## glassy Ti-Hf-Sc-O (cation ratio Ti:Hf:Sc = 66:27:7)
ML-r²SCAN results
remark: a learned potential made the glass
static dielectric constant: 26.1

## Bi2 Hf1 Pd5 [I4/mmm, #139]
ML-r²SCAN results
free-carrier plasma frequency: 3.83 eV

## glassy (Al0.48La0.38B0.14)2O3
ML-r2SCAN+rVV10 results
remark: a learned potential made the glass
formation energy E_f: -3.38 eV/atom

## O6 Se2 Ti1 [P21/c, #14], H_i center
ML-HSE06 results
remark: further charges may be stable
acceptor ionization energy (0/-1): 3.54 eV

## Al2 C2 Mg1 [P-3m1, #164], Fe_Mg center
ML-HSE06 results
remark: further charges may be stable
acceptor ionization energy (0/-1): 2.06 eV

## Br2 H12 N14 O2 [P-1, #2]
ML-HSE06 results
estimated electronic band gap: 4.68 eV

## Cl impurity in Mo at T = 550 K
ML-r²SCAN results
grain boundary segregation free energy: -2.26 eV

## As1 Se1 Y2 [R-3m, #166]
ML-PBEsol results
intrinsic resistivity at 300 K: 17.1 μΩ-cm

## Cu1 Ga1 Ti1 Zn1(100) surface [Pmmm, #47]
ML-r²SCAN results
γ_surf: 1.74 J/m²

## Ba2 Ca1 Hf1 O6 [Fm-3m, #225]
ML-r²SCAN results
estimated electronic band gap: 0.00 eV

## Bi1 Lu1 O4 [Cmmm, #65]
ML-HSE06 results
estimated electronic band gap: 1.45 eV

## SrGdIn10Cu4Ag3 [C2/m]
ML-r²SCAN results
intrinsic resistivity at 300 K: 24.0 μΩ-cm

## Al1 B10 Ta4(0001) surface [P6/mmm, #191]
ML-r²SCAN results
work function Φ: 4.75 eV

## La5ErCo6Ge9 [P6/mmm]
ML-r²SCAN results
formation energy per atom: -0.61 eV/atom

## Cu1 Ir1 Te4(110) surface [P21/c, #14]
ML-r2SCAN+rVV10 results
work function Φ: 4.98 eV

## Co1 F2 Ge14 H12 O6 [P21/c, #14]
ML-r2SCAN+rVV10 results
electron band mass: 3.7 m_0

## As1 Se1 Si1 [Pnna, #52], T = 300 K
ML-r2SCAN+rVV10 results
isotopically pure κ_ph: 6.0 W/m·K

## B4 Ba1 Mg1 O8 [R3c, #161]
ML-GW (G0W0 from r2SCAN) results
estimated electronic band gap: 8.51 eV

## glassy B-Si-O (cation ratio B:Si = 60:40)
ML-r2SCAN+rVV10 results
remark: a learned potential made the glass
formation energy E_f: -2.71 eV/atom

## Mg1 Nb5 Sn2 [P-4m2, #115]
ML-r²SCAN results
estimated electronic band gap: 0.00 eV

## InRh2AgB [P4/mmm]
ML-r²SCAN results
formation energy per atom: -0.26 eV/atom

## glassy Te-Se-Bi-In (24 at.% Se, 9 at.% Bi and 7 at.% In, balance Te)
ML-r2SCAN with HSE06's shift results
remark: a learned potential made the glass; this method failed a lab check
estimated Tauc gap: 0.71 eV

## Mn2RuSn [F-43m], (110) surface
ML-RPBE results
N adsorption energy (RPBE): -0.51 eV

## Cs2LaCeSe4 [Pmm2], interstitial Bi, in the growth that favours it most
ML-r2SCAN+rVV10 with HSE06 band edges results
remark: further charges may be stable
midgap formation energy: 2.35 eV